Estimates, from a fitted model

For each compound: ML-estimated band-gap energy [electron volts]; ML-estimated elastic modulus E [gigapascals]; ML-estimated bulk modulus K [GPa]
Be<sub>5</sub>Ge<sub>3</sub>O<sub>12</sub>: 6.34 230 175
NiZn(CN)<sub>4</sub>: 4.04 29 40.4
MnGa<sub>2</sub>H<sub>14</sub>C<sub>15</sub>N<sub>11</sub>: 2.94 21 15.6
SnFe<sub>0.6</sub>B<sub>1.4</sub>O<sub>3</sub>F<sub>2</sub>: 2.73 76 54
GeLaLiS<sub>4</sub>: 3.18 55 42.2
C<sub>3.4</sub>Hf<sub>0.6</sub>Si<sub>3</sub>Br<sub>2</sub>: 1.97 74 42.5
CaHo2Ti3O10: 3.41 250 186
Cu<sub>2</sub>Zn<sub>0.93</sub>Cd<sub>0.07</sub>SnS<sub>4</sub>: 1.50 77 71
In<sub>1.33</sub>Sb<sub>0.67</sub>Te<sub>0.3</sub>: 0.22 50 43.0
Al0.05In0.95P: 1.48 90 70
Rb<sub>2</sub>Te<sub>2</sub>O<sub>5</sub>: 3.76 33 23.4
Ce<sub>3</sub>SnO<sub>7</sub>: 2.75 180 150
ordered Al<sub>0.5</sub>Ga<sub>0.5</sub>TlTe<sub>2</sub>: 1.13 35 22.7
SbPSe: 1.21 42 30.0
Cs<sub>0.2</sub>K<sub>0.8</sub>CdCl<sub>3</sub>: 4.94 27 21.8
Mg<sub>2.7</sub>Mn<sub>0.3</sub>Sb<sub>2</sub>: 0.96 55 40.9